# A fitted model's guesses for real and hypothetical materials

ScBiV2O8 [I-4m2] by ML-r2SCAN => largest longitudinal piezoelectric charge coefficient 3.5 pC/N
Zn2TlTaTe4 [P-42m] by ML-r2SCAN+rVV10 and r2SCAN => largest longitudinal piezoelectric charge coefficient 4.4 pC/N
Hf$_3$NiS$_7$Sn [P2$_1$2$_1$2] by ML-r2SCAN and HSE06 => largest longitudinal piezoelectric charge coefficient 2.8 pC/N
As$_2$Ba$_4$Te [I$\bar{4}$2d] by ML-r2SCAN+rVV10 and r2SCAN => largest longitudinal piezoelectric charge coefficient 4.6 pC/N
LaO$_5$ScSr$_2$ [P2$_1$] by ML-r2SCAN and HSE06 => largest longitudinal piezoelectric charge coefficient 12.5 pC/N
CdGe$_5$O$_{14}$Sr$_3$ [P321] by ML-r2SCAN => largest longitudinal piezoelectric charge coefficient 1.6 pC/N
ZnAlAsS [Pmm2] by ML-r2SCAN+rVV10 and r2SCAN => largest longitudinal piezoelectric charge coefficient 1.0 pC/N
MgO$_6$RaSrTe [F$\bar{4}$3m] by ML-r2SCAN => largest longitudinal piezoelectric charge coefficient 1.8 pC/N
BaCaMgP2 [Cmc21] by ML-r2SCAN+rVV10 and r2SCAN => largest longitudinal piezoelectric charge coefficient 17.2 pC/N
ordered FeSe$_{0.5}$S$_{0.5}$ [Pmc2$_1$] by ML-r2SCAN+rVV10 and r2SCAN => largest longitudinal piezoelectric charge coefficient 3.0 pC/N
CaSe$_3$Te [Pna2$_1$] by ML-r2SCAN+rVV10 and r2SCAN => largest longitudinal piezoelectric charge coefficient 19.3 pC/N
O$_7$Sc$_4$Sr [Pmn2$_1$] by ML-r2SCAN => largest longitudinal piezoelectric charge coefficient 23.8 pC/N
Ag$_2$CuS$_4$Ta [P$\bar{4}$2m] by ML-r2SCAN+rVV10 and r2SCAN => largest longitudinal piezoelectric charge coefficient 2.8 pC/N
AsGa$_3$S$_3$ [Pmn2$_1$] by ML-r2SCAN => largest longitudinal piezoelectric charge coefficient 3.4 pC/N
BNNd$_2$O$_3$ [I4mm] by ML-r2SCAN => largest longitudinal piezoelectric charge coefficient 6.4 pC/N
hafnium germanate [P2$_1$2$_1$2] by ML-r2SCAN => largest longitudinal piezoelectric charge coefficient 0.4 pC/N
C$_2$CaN$_2$NiSiSr [C2] by ML-r2SCAN => largest longitudinal piezoelectric charge coefficient 5.7 pC/N
K6MgO4 [P63mc] by ML-r2SCAN => largest longitudinal piezoelectric charge coefficient 3.1 pC/N
SrU$_2$H$_{22}$C$_{20}$ [Fmm2] by ML-r2SCAN => largest longitudinal piezoelectric charge coefficient 4.6 pC/N
AgAlMg$_2$S$_4$ [I$\bar{4}$2m] by ML-r2SCAN+rVV10 and r2SCAN => largest longitudinal piezoelectric charge coefficient 5.5 pC/N
La$_6$MnO$_{14}$Sn$_2$ [P3] by ML-r2SCAN and PBEsol+U => largest longitudinal piezoelectric charge coefficient 14.3 pC/N
GdLu$_7$O$_{12}$ [I2$_1$2$_1$2$_1$] by ML-r2SCAN => largest longitudinal piezoelectric charge coefficient 0.0 pC/N
BaSiB2Se6 [P1] by ML-r2SCAN+rVV10 and r2SCAN => largest longitudinal piezoelectric charge coefficient 13.8 pC/N
NaNiO$_6$WY [P2$_1$] by ML-r2SCAN+U and HSE06 => largest longitudinal piezoelectric charge coefficient 3.7 pC/N
AlGeNa$_3$O$_5$ [Pna2$_1$] by ML-r2SCAN => largest longitudinal piezoelectric charge coefficient 10.3 pC/N
PbSe$_4$Sn$_3$ [Pm] by ML-r2SCAN+rVV10 and r2SCAN => largest longitudinal piezoelectric charge coefficient 12.5 pC/N
barium tetraborate [Pmn2$_1$] by ML-r2SCAN => largest longitudinal piezoelectric charge coefficient 1.8 pC/N
BaCeSi3O9 [R3] by ML-r2SCAN => largest longitudinal piezoelectric charge coefficient 3.5 pC/N
ordered BaLi$_2$Sn$_{0.5}$Ge$_{0.5}$Se$_3$S [P1] by ML-r2SCAN+rVV10 and r2SCAN => largest longitudinal piezoelectric charge coefficient 6.4 pC/N
GdRbS$_4$Si [P2$_1$2$_1$2$_1$] by ML-r2SCAN+rVV10 and r2SCAN => largest longitudinal piezoelectric charge coefficient 0.6 pC/N
AuIn$_6$N$_{11}$Sc$_4$ [Pna2$_1$] by ML-r2SCAN => largest longitudinal piezoelectric charge coefficient 8.6 pC/N
CaKO$_9$V$_3$ [P$\bar{6}$c2] by ML-r2SCAN => largest longitudinal piezoelectric charge coefficient 1.8 pC/N